| crystal | functional | remark | W_sep (unrelaxed) [J/m2] |
|---|---|---|---|
| crystalline Zr3MoC4 on amorphous HfO2 with 7 O/nm² between them | ML-r2SCAN | a learned potential made the glass | 2.65 |
| Al2O3–crystalline HfSc interface, with 2 interfacial O atoms per nm² | ML-r2SCAN | a learned potential made the glass | 4.01 |
| HfO2–crystalline MoOsC2 interface | ML-r2SCAN | a learned potential made the glass | 1.64 |
| Mo3W on amorphous HfO2 | ML-r2SCAN | a learned potential made the glass | 2.75 |
| crystalline Ag3Re on amorphous HfO2 | ML-r2SCAN | a learned potential made the glass | 0.85 |
| crystalline Nb3NiC4 on amorphous Al2O3 | ML-r2SCAN | a learned potential made the glass | 1.08 |
| SiO2–Re interface | ML-r2SCAN | a learned potential made the glass | 1.35 |
| HfO2–largely disordered Sc3Pt interface | ML-r2SCAN | a learned potential made the glass | 4.28 |
| Al2O3–MnMo interface, with 4.5 interfacial O atoms per nm² | ML-r2SCAN | a learned potential made the glass | 2.08 |
| SiO2–crystalline Pt interface | ML-r2SCAN | a learned potential made the glass | 0.39 |
| YTi on amorphous HfSiO4 | ML-r2SCAN | a learned potential made the glass | 3.07 |
| HfO2–CrY interface | ML-r2SCAN | a learned potential made the glass | 3.62 |
| ZrO2–crystalline VWN2 interface, with 2 interfacial O atoms per nm² | ML-r2SCAN | a learned potential made the glass | 3.22 |
| crystalline Ag3BaN4 on amorphous HfO2 with 7 O/nm² between them | ML-r2SCAN | a learned potential made the glass | 2.89 |
| HfO2–largely disordered AlLu interface | ML-r2SCAN | a learned potential made the glass | 3.68 |
| HfO2–WBe interface | ML-r2SCAN | a learned potential made the glass | 3.14 |